Calculated results with some random noise added

{"formula": "alpha-quartz silicon dioxide", "sg": "P3_221", "case": "complex formed by a potassium interstitial defect and a boron dopant on a silicon site (K_i–B_Si)", "xc": "approximate hybrid DFT (HSE06)", "remark": "the host may rearrange around B_Si–K_i(-2); some electrons of B_Si–K_i(-2) may be the host's own; the host may rearrange around K_i(-1)", "binding energy (positive if they attract) (B_Si(-1) + K_i(-1) → B_Si–K_i(-2)) [eV]": -0.84}
{"formula": "monoclinic hafnium dioxide", "sg": "P2_1/c", "case": "complex formed by a zirconium dopant on a hafnium site and a tantalum dopant on a hafnium site (ZrHf–TaHf)", "xc": "approximate hybrid DFT (HSE06)", "binding energy (positive if they attract) (Ta_Hf(+1) + Zr_Hf(0) → Ta_Hf–Zr_Hf(+1)) [eV]": 0.12}
{"formula": "bixbyite scandium(III) oxide", "case": "complex formed by a fluorine dopant on an oxygen site and a fluorine dopant on an oxygen site (FO–FO)", "xc": "approximate hybrid DFT (HSE06)", "binding energy (positive if they attract) (F_O(-1) + F_O(-1) → F_O–F_O(-2)) [eV]": -0.04}
{"formula": "zinc-blende GaSb", "sg": "F-43m", "case": "Be on Ga's site next to Ga on Sb's site", "xc": "approximate hybrid DFT (HSE06)", "binding energy (positive if they attract) (Fermi level at mid-gap) [eV]": -0.59}